Surrogate-model predictions

1. monoclinic ZrO₂, vanadium hopping between interstitial positions, neutral charge state: ML-estimated DFT-r2SCAN migration barrier 2.47 eV
2. HfO₂ (Pca2₁, No. 29), Sr_Hf–In_Hf: surrogate DFT-HSE06 (remark: shallow levels aren't counted) (-/3-) charge transition level below the CBM 4.54 eV
3. θ-Al₂O₃, Ti_Al–Si_O: ML-predicted DFT-HSE06 pair binding energy (p-type limit, EF = Ev, > 0 is attractive) -1.48 eV
4. AlN, Mo_Al–Fe_Al: estimated DFT-HSE06 pair binding energy (neutral defects, > 0 is attractive) 0.81 eV